Estimated by a model fitted to DFT

Task: estimate the surrogate r²SCAN+rVV10 result for a film of orthorhombic GeSe(001) on orthorhombic Rb₂PtS₂(001).
Answer: work of separation 0.36 J/m²

Task: estimate the surrogate r²SCAN+rVV10 result for a film of hexagonal Tc(101̄0) on cubic NiAl(110).
Answer: work of separation 3.88 J/m²

Q: What does surrogate r²SCAN+rVV10 give for a film of trigonal SiO₂(011̄1) on cubic Rb₂O(110)?
A: The work of separation is 2.58 J/m².

Task: estimate the surrogate r²SCAN+rVV10 result for a film of tetragonal CoPt(101) on tetragonal CuAu(110).
Answer: work of separation 3.03 J/m²

Task: estimate the surrogate r²SCAN+rVV10 result for Fd-3m CoAl2O4(100) on P21/c NdS2(100).
Answer: work of separation 1.77 J/m²

Task: estimate the surrogate r²SCAN+rVV10 result for a film of rutile-type IrO₂(101) on body-centered cubic Mo(110).
Answer: work of separation 4.96 J/m²

Q: What does surrogate r²SCAN+rVV10 give for a film of tetragonal Na₂HgO₂(001) on cubic In₂O₃(100)?
A: The work of separation is 0.5 J/m².

Task: estimate the surrogate r²SCAN+rVV10 result for Ta(110) bonded to LiNbO₃(112̄0) (remark: this method failed a lab check: a work of adhesion's change between two substrates).
Answer: work of separation 2.63 J/m²

Task: estimate the surrogate r²SCAN+rVV10 result for a film of monoclinic ZrS₃(001) on tetragonal CaMoO₄(001).
Answer: work of separation 0.26 J/m²

Q: What does surrogate r²SCAN+rVV10 give for Pnma ZrGe(110) on P4/mmm FePt(100)?
A: The work of separation is 3.3 J/m².

Task: estimate the surrogate r²SCAN+rVV10 result for a film of cubic ScPt(110) on rhombohedral Ba₃As₂O₈(011̄2) (remark: this method failed a lab check: work of separation).
Answer: work of separation 1.26 J/m²

Q: What does surrogate r²SCAN+rVV10 give for a film of tetragonal Nb₄N₅(001) on body-centered cubic Li(100)?
A: The work of separation is 2.02 J/m².

Q: What does surrogate r²SCAN+rVV10 give for a film of cubic V₃Sn(100) on orthorhombic PdGe(101)?
A: The work of separation is 3.07 J/m².

Task: estimate the surrogate r²SCAN+rVV10 result for Fe(110) on Ta2C(0001) (anti-CdI2 structure) (remark: this method has passed no lab check, and failed one on pairs that react).
Answer: work of separation 5.47 J/m²

Q: What does surrogate r²SCAN+rVV10 give for a film of cubic YZn(110) on orthorhombic Ir₂Si(010)?
A: The work of separation is 3.89 J/m².

Task: estimate the surrogate r²SCAN+rVV10 result for Fm-3m CoSi2(111) on Fd-3m TiW(111) [bcc (111)].
Answer: work of separation 4.5 J/m²